Estimated by a model fitted to DFT

ML-estimated r2SCAN+rVV10 predicts that a film of Zr (0001) on AlGaAs2 (100) [zincblende (110)] (remark: this method failed a lab check: work of separation) has a work of separation W_sep of 2.7 J/m2.
ML-estimated r2SCAN+rVV10 predicts that a film of In (110) on CsBr (110) (remark: this method failed a lab check: work of separation) has a work of separation W_sep of 0.3 J/m2.
ML-estimated r2SCAN+rVV10 gives a film of RuSi (110) on SnO2 (100) a work of separation W_sep of 2.2 J/m2.
ML-estimated r2SCAN+rVV10 gives a film of ScPt (111) on Ge (100) (remark: this method failed a lab check: work of separation) a work of separation W_sep of 2.3 J/m2.
ML-estimated r2SCAN+rVV10 predicts that a film of V2AlC (0001) on Ti5Se4 (110) has a work of separation W_sep of 2.5 J/m2.
ML-estimated r2SCAN+rVV10 predicts that a film of La2TiO5 (100) on NaI (110) has a work of separation W_sep of 0.6 J/m2.
ML-estimated r2SCAN+rVV10 gives a film of RuAl (110) on BaH2 (001) (remark: this method failed a lab check: work of separation) a work of separation W_sep of 1.4 J/m2.
ML-estimated r2SCAN+rVV10 gives a film of PrHg (110) on Bi2O2Te (101) (remark: this method failed a lab check: work of separation) a work of separation W_sep of 1.7 J/m2.
ML-estimated r2SCAN+rVV10 predicts that Pnma Ni2Si(001) on R-3 BaSnF6(01-12) (remark: this method failed a lab check: work of separation) has a work of separation W_sep of 0.8 J/m2.
ML-estimated r2SCAN+rVV10 gives the interface between Sr (111) and TaN (10−11) (ε-TaN type) (remark: this method has passed no lab check, and failed one on pairs that react) a work of separation W_sep of 2 J/m2.
ML-estimated r2SCAN+rVV10 predicts that a film of ScNi2 (100) on Al (111) has a work of separation W_sep of 3.8 J/m2.
ML-estimated r2SCAN+rVV10 predicts that a film of WTe2 (001) on Ni (110) has a work of separation W_sep of 1.7 J/m2.